Estimated by a model fitted to DFT

## h-boron nitride, complex formed by a Ca-on-B substitution and a W-on-B substitution
surrogate HSE06 results
complex binding energy (positive = bound) for $\mathrm{Ca_{B}}^{1-}$ + $\mathrm{W_{B}}^{0}$ → ($\mathrm{Ca_{B}}$–$\mathrm{W_{B}}$)$^{1-}$: 0.83 eV

## 4H-silicon carbide, complex formed by a B-on-Si substitution and interstitial Cr
surrogate HSE06 results
complex binding energy (positive = bound) for neutral defects: 3.74 eV

## ferroelectric orthorhombic hafnia, complex formed by a N-on-O substitution and interstitial Cr
surrogate HSE06 results
complex binding energy (positive = bound) for $\mathrm{N_{O}}^{1-}$ + $\mathrm{Cr_{i}}^{3-}$ → ($\mathrm{N_{O}}$–$\mathrm{Cr_{i}}$)$^{4-}$: -0.16 eV

## quartz (silica) (space group P3$_2$21), complex formed by an Ag-on-Si substitution and a P-on-O substitution
surrogate HSE06 results
complex binding energy (positive = bound) for $\mathrm{Ag_{Si}}^{1-}$ + $\mathrm{P_{O}}^{0}$ → ($\mathrm{Ag_{Si}}$–$\mathrm{P_{O}}$)$^{1-}$: 5.28 eV

## IGZO (InGaZnO$_4$) (space group P2/m), complex formed by a Li-on-In substitution and a S-on-O substitution, modeled as an ordered alloy
surrogate HSE06 results
complex binding energy (positive = bound) for $\mathrm{Li_{In}}^{2-}$ + $\mathrm{S_{O}}^{0}$ → ($\mathrm{Li_{In}}$–$\mathrm{S_{O}}$)$^{2-}$: 0.44 eV

## beta-gallium(III) oxide, complex formed by an Al-on-Ga substitution and a B-on-Ga substitution
estimated HSE06 results
complex binding energy (positive = bound) for $\mathrm{Al_{Ga}}^{0}$ + $\mathrm{B_{Ga}}^{1+}$ → ($\mathrm{Al_{Ga}}$–$\mathrm{B_{Ga}}$)$^{1+}$: 0.04 eV

## fluorite calcium fluoride, complex formed by an I-on-F substitution and interstitial Co
ML-estimated HSE06 results
complex binding energy (positive = bound) for $\mathrm{I_{F}}^{2+}$ + $\mathrm{Co_{i}}^{3+}$ → ($\mathrm{I_{F}}$–$\mathrm{Co_{i}}$)$^{5+}$: -1.42 eV

## beta-silicon nitride, complex formed by a Ti-on-Si substitution and interstitial Mn
estimated HSE06 results
complex binding energy (positive = bound) for $\mathrm{Ti_{Si}}^{1-}$ + $\mathrm{Mn_{i}}^{0}$ → ($\mathrm{Ti_{Si}}$–$\mathrm{Mn_{i}}$)$^{1-}$: 0.89 eV

## ordered Hf$_{0.5}$Zr$_{0.5}$O$_2$ (space group Pc), complex formed by a Fe-on-Zr substitution and a Ga-on-Zr substitution, modeled as an ordered alloy
ML-HSE06 results
complex binding energy (positive = bound) for $\mathrm{Fe_{Zr}}^{1-}$ + $\mathrm{Ga_{Zr}}^{1-}$ → ($\mathrm{Fe_{Zr}}$–$\mathrm{Ga_{Zr}}$)$^{2-}$: -0.04 eV

## MgO (space group Fm-3m), Li on Mg's site next to Nb on Mg's site
ML-estimated HSE06 results
complex binding energy (positive = bound) for $\mathrm{Li_{Mg}}^{1-}$ + $\mathrm{Nb_{Mg}}^{3+}$ → ($\mathrm{Li_{Mg}}$–$\mathrm{Nb_{Mg}}$)$^{2+}$: 1.37 eV

## zinc-blende SiGe (space group F-43m), interstitial Fe next to interstitial O, an ordered alloy
ML-HSE06 results
complex binding energy (positive = bound) for neutral defects: 0.39 eV

## carbon (C) (space group Fd$\bar{3}$m), complex formed by O at a substitutional site and interstitial F
ML-HSE06 results
complex binding energy (positive = bound) for $\mathrm{O_{C}}^{1-}$ + $\mathrm{F_{i}}^{1-}$ → ($\mathrm{O_{C}}$–$\mathrm{F_{i}}$)$^{2-}$: 1.05 eV

## hafnium silicate (HfSiO$_4$) (space group I4$_1$/amd), complex formed by a Nb-on-Si substitution and a Re-on-Si substitution
estimated HSE06 results
complex binding energy (positive = bound) for $\mathrm{Nb_{Si}}^{0}$ + $\mathrm{Re_{Si}}^{1-}$ → ($\mathrm{Nb_{Si}}$–$\mathrm{Re_{Si}}$)$^{1-}$: 0.88 eV

## CuAu-I ordered In$_{0.5}$Ga$_{0.5}$As, complex formed by a Na-on-In substitution and interstitial Ni, modeled as an ordered alloy
ML-estimated HSE06 results
complex binding energy (positive = bound) for n-type limit, E$_F$ = E$_c$: 0.57 eV

## cubic boron arsenide (space group F$\bar{4}$3m), complex formed by an Al-on-B substitution and a C-on-As substitution
surrogate HSE06 results
complex binding energy (positive = bound) for $\mathrm{Al_{B}}^{0}$ + $\mathrm{C_{As}}^{1-}$ → ($\mathrm{Al_{B}}$–$\mathrm{C_{As}}$)$^{1-}$: 0.59 eV

## wurtzite gallium nitride (space group P6$_3$mc), complex formed by a Na-on-Ga substitution and a vacancy on the N sublattice
ML-predicted HSE06 results
complex binding energy (positive = bound) for $\mathrm{Na_{Ga}}^{0}$ + $\mathrm{V_{N}}^{1+}$ → ($\mathrm{Na_{Ga}}$–$\mathrm{V_{N}}$)$^{1+}$: 3.04 eV